| compound | space group | system | method | remark | result |
|---|---|---|---|---|---|
| Nb2VC2 | R3m | (11-20) surface | ML-DFT (r2SCAN) | - | specific surface energy 2.68 J m-2 |
| fcc Co | - | isolated Sr solute atom | ML-DFT (r2SCAN) | - | ΔH_sol (elemental solute reference) 4.65 eV |
| amorphous La59Si31Y10 oxide | - | - | ML-DFT (r2SCAN) | a learned potential made the glass | formation energy -3.47 eV/atom |
| Na2Pd(SO4)2 | P-1 | - | ML-DD-RSH-CAM with spin-orbit coupling | - | estimated Eg 6.61 eV |
| Te32S68 glass | - | - | ML-r²SCAN+rVV10 | a learned potential made the glass | Young's modulus 14.0 GPa |
| Hf6Si5Ge5O32 | P-1 | - | ML-DFT (r2SCAN) | - | shear modulus μ 109 GPa |
| Fe16Al14SiB | Cm | - | ML-DFT-PBEsol | - | estimated Eg 0.00 eV |
| Ba0.5Pb0.5Hf0.25Ti0.75O3/KTaO3 heterojunction, coherently strained to (001)-oriented SrTiO3 | - | - | an ML model of a dielectric-dependent hybrid+SOC | this method failed a lab check | ΔEv (Ba0.5Pb0.5Hf0.25Ti0.75O3 relative to KTaO3) 1.07 eV |